## platinum, dilute solid solution of barium
ML-DFT (r2SCAN) results
impurity solution energy relative to its pure element: 1.43 eV

## Pr2Ti3NiSb8 [I-4m2]
ML-r2SCAN+rVV10 results
E_form: -0.69 eV/atom

## GdCr(PO4)2 [#147], temp. 300 K
ML-r2SCAN+U results
phonon thermal conductivity of the isotopically pure crystal: 2.39 W/(m·K)

## a-SiO2/a-HfO2 (oxide layer: 50% Ta + 50% Zr)
ML-DFT (r2SCAN) results
remark: a learned potential made the glass; this method failed a lab check; the HfO2 is largely crystalline
Vt shift: -0.116 V

## BaTiO3/LaGaO3 heterojunction, coherently strained to (001)-oriented LaScO3
an ML model of a dielectric-dependent hybrid with spin–orbit coupling results
remark: this method failed a lab check
ΔEc (LaGaO3 relative to BaTiO3): 1.91 eV

## FeNbO4 [C2/m]
ML-hybrid DFT (HSE06) results
optical permittivity ε_opt: 4.69

## Mn [I-43m], dilute N solute
ML-DFT (r2SCAN) results
impurity solution energy relative to its pure element: -0.43 eV

## C14H26PbO20Se2 [#2]
ML-r2SCAN+U+rVV10 results
effective mass of a hole (m*h): 7.7 m0

## NiW8Au3S24 [#136]
ML-r2SCAN+U results
bulk modulus B: 31.7 GPa

## P-1 Ca2V2O7(101) on Pcca BiGaO3(001), fit 3
ML-r2SCAN+rVV10 results
remark: this method failed a lab check
W_sep: 0.91 J/m2

## a-(ZnO)0.55(WO3)0.45
ML-DFT (r2SCAN) results
remark: a learned potential made the glass
static dielectric constant ε0: 11.4

## Cs3VBr6 [R-3c]
ML-r2SCAN+U+rVV10 results
effective mass of electrons: 21.6 m0

## Ti2SiSe2 [#164]
ML-DFT (r2SCAN) results
plasma energy: 2.71 eV

## interface between Re(0001) and KMgF3(110)
ML-r2SCAN+rVV10 with HSE06 band edges results
n-SBH: 3.45 eV

## crystalline Ni3Ir gate electrode on a-HfO2
ML-DFT (r2SCAN) results
remark: a learned potential made the glass
work of separation W_sep without relaxation: 1.59 J/m2

## amorphous Sb78Sc22 oxide
ML-DFT (r2SCAN) results
remark: a learned potential made the glass
E_form: -2.11 eV/atom

## Ru2P [Fm-3m], neutral Ru vacancy, Ru-rich
ML-DFT (r2SCAN) results
E_form: 0.87 eV

## Zr5Co2Au [#140]
ML-DFT (PBEsol) results
bulk modulus B: 133 GPa

## tetragonal MgF2(110) covered by orthorhombic YCuS2(101)
ML-r2SCAN+rVV10 results
remark: this method failed a lab check
W_sep: 0.62 J/m2

## monoclinic NbSb2(001) on a tetragonal Cu2CdGeTe4(001) substrate
ML-r2SCAN+rVV10 with HSE06 band edges results
remark: this method failed a lab check
n-SBH: 0.24 eV

## cubic RuAl(110) on a hexagonal BN(0001) substrate
ML-r2SCAN+rVV10 with HSE06 band edges results
remark: this method failed a lab check
n-SBH: 2.84 eV

## Cu3Au(111) on NaF(110) (rock salt structure)
ML-r2SCAN+rVV10 with HSE06 band edges results
n-SBH: 3.74 eV

## Hg5TeS4 [P3m1]
ML-r2SCAN+rVV10 results
remark: without LO-TO splitting
highest optical phonon frequency at Γ: 277 cm⁻¹

## Zr2Hf3Ir4 [#14], (11-3) face
ML-DFT (r2SCAN) results
work function Φ: 3.93 eV